Estimates, from a fitted model

# ML-estimated bulk modulus [GPa]; ML-estimated Debye characteristic temperature [K]
Al₂H₈Zn: 14.5 366
gadolinium sesquicarbide: 122 401
BaNaMg2F7: 66 419
NaRu(SiO3)2: 113 550
CeIn₇Ir₃: 106 225
AlHf₆SiC₄: 179 454
NdCrSb₃ (space group No. 57): 83 221
molybdenum monocarbide: 351 756